ML estimates for materials that may not exist (not calculations):

formula	symmetry	functional	predicted energy band gap [eV]
Ti4Re3In	Pmmm	ML-r²SCAN	0.00
SiIrPt7	No. 42	ML-r²SCAN	0.00
CsAu3CSi2Te6	P21/c	ML-r²SCAN+rVV10	1.19
Ru-1212 (Ru-1212)	No. 123	ML-r²SCAN	0.00
Zn15Hf16OsO48	No. 146	ML-r²SCAN	1.90
Sc3AgC	No. 62	ML-r²SCAN	0.00
LuCa2O2(BO3)	Pbam	ML-r²SCAN+rVV10	4.39
RhSn7O16	R-3	ML-r²SCANh	1.41
Zn3(FeO3)(VO4)	No. 174	ML-r²SCAN	1.50
Sr2CoTaO6	No. 8	ML-r²SCAN	0.88
TiFeCoPt6	Imm2	ML-r²SCAN	0.00
Ti2Ag4ZnBi	No. 123	ML-r²SCAN	0.00
MoAgAsS	No. 31	ML-r²SCAN+rVV10	0.00
La2In2CuAs4Au	No. 22	ML-r²SCAN+rVV10	0.00
Tl2USnS4	No. 10	ML-r²SCAN+rVV10	0.35
Eu3VNi3RhS6O22	No. 99	ML-r²SCAN+U	0.06